Estimates, from a fitted model

Note that the room-temperature ML-estimated Debye temperature of Rb2Ir2O5 [Pnna, No. 52] is 220 kelvin.
CeFe2Si2's ML-estimated Debye temperature is 412 kelvins.